ML estimates for known or invented materials:

With ML-r²SCAN+rVV10 with HSE06 band edges, we obtain for CuAlS2(101) [I-42d] covered by NbGa3(101) [I4/mmm] (remark: this method failed a lab check) an electron barrier of 1.6 eV.
With ML-r²SCAN+rVV10 with HSE06 band edges, we obtain for SrTiO3(100) [Pm-3m] covered by LaZn5(10-10) [P6/mmm] (remark: this method failed a lab check) an electron barrier of 0.1 eV.
With ML-r²SCAN+rVV10 with HSE06 band edges, we obtain for BaSnO3(100) [Pm-3m] covered by Sr3SnO(110) [Pm-3m] (remark: this method failed a lab check) an electron barrier of -0.6 eV.
Calculations on Ga4GeO8(20-1) [C2/m] covered by V2AlC(0001) [P6_3/mmc] with ML-r²SCAN+rVV10 with HSE06 band edges (remark: this method failed a lab check) yield an electron barrier of 0.5 eV.
With ML-r²SCAN+rVV10 with HSE06 band edges, we obtain for MgSe2(100) [Pa-3] covered by As(0001) [R-3m] (remark: this method failed a lab check) an electron barrier of 1.2 eV.
With ML-r²SCAN+rVV10 with HSE06 band edges, we obtain for K2O(110) [Fm-3m] covered by PtSe2(0001) [P-3m1], coincidence cell 2 (remark: this method failed a lab check) an electron barrier of 2.4 eV.
With ML-r²SCAN+rVV10 with HSE06 band edges, we obtain for LaOCl(001) [P4/nmm] covered by Sr2Nb5O9(001) [P4/mmm] (remark: this method failed a lab check) an electron barrier of 0.5 eV.
With ML-r²SCAN+rVV10 with HSE06 band edges, we obtain for CaCN2(01-12) [R-3m] covered by WB(001) [I4_1/amd] (remark: this method failed a lab check) an electron barrier of 2.5 eV.